Surrogate-model predictions

wurtzite GaN, Ca_Ga–Sc_Ga pair by estimated HSE (remark: shallow levels aren't counted) => (1-/0) charge transition level above the VBM 0.52 eV
corundum (Al2O3), Fe_i–Fe_i pair by ML-HSE (remark: shallow levels aren't counted) => (2+/3+) charge transition level above the VBM 2.68 eV
HfO2 (hafnium oxide) [Pca2_1, no. 29], Cu_i–Fe_i pair by estimated HSE (remark: shallow levels aren't counted) => (4+/5+) charge transition level above the VBM 1.46 eV
ordered Hf0.5Zr0.5O2 [Pc, no. 7], Ca_Zr–N_i pair, an ordered alloy by ML-estimated HSE (remark: shallow levels aren't counted) => (1-/0) charge transition level above the VBM 2.33 eV